A fitted model's guesses for real and hypothetical materials:

ML-r2SCAN run on BaRuSbO6 (P312) (remark: without LO-TO splitting) finished: highest zone-center phonon = 675 cm⁻¹
ML-r2SCAN run on Li3Ir (P-6m2) (remark: without LO-TO splitting) finished: highest zone-center phonon = 500 cm⁻¹
ML-r2SCAN run on AlHgCsSe3 (P2_1/c) (remark: without LO-TO splitting) finished: highest zone-center phonon = 414 cm⁻¹
ML-r²SCAN+U run on NbP2O7 (P2_1) (remark: without LO-TO splitting) finished: highest zone-center phonon = 1248 cm⁻¹
ML-r2SCAN run on InZn2AgS4 (Pmn2_1) (remark: without LO-TO splitting) finished: highest zone-center phonon = 338 cm⁻¹
ML-r²SCAN+rVV10 run on Ga2Ca2O2S3 (P-3m1) (remark: without LO-TO splitting) finished: highest zone-center phonon = 780 cm⁻¹
ML-r2SCAN run on Cu2Sn7Ge3Ru3S14 (Pc) (remark: without LO-TO splitting) finished: highest zone-center phonon = 372 cm⁻¹
ML-r²SCAN+rVV10 run on Ge2TeS (Pm) (remark: without LO-TO splitting) finished: highest zone-center phonon = 251 cm⁻¹
ML-r2SCAN run on C16H10 (P2_1/c) (remark: without LO-TO splitting) finished: highest zone-center phonon = 3377 cm⁻¹
ML-r2SCAN run on Ti2ZrS6 (P-31m) (remark: without LO-TO splitting) finished: highest zone-center phonon = 356 cm⁻¹
ML-r²SCAN+U run on Ni3FeTe4 (P-43m) (remark: without LO-TO splitting) finished: highest zone-center phonon = 242 cm⁻¹
ML-r2SCAN run on TaMg2AgO6 (P-1) (remark: without LO-TO splitting) finished: highest zone-center phonon = 791 cm⁻¹